Machine-learning estimates, not calculations

With ML-estimated HSE06, we obtain for O on Si's site next to Re on C's site in 4H-SiC [P63mc] an association energy for O_Si^{0} + Re_C^{+} → (O_Si–Re_C)^{+} (energy cost of separating the pair) of 3.28 eV.
Calculations on Zr-site In paired with Zr-site Sc (In_Zr–Sc_Zr) in m-ZrO2 with ML-HSE06 (remark: shallow levels aren't counted) yield a transition level (0/2−) below E_c of 4.04 eV.